Surrogate-model predictions

| formula | method | work of separation [J/m²] |
|---|---|---|
| tetragonal FePt (001)/rhombohedral Zr₃O (10-11) interface | surrogate r²SCAN+rVV10 | 4.3 |
| cubic YPt₃ (100)/cubic Fe (100) interface | surrogate r²SCAN+rVV10 | 4.9 |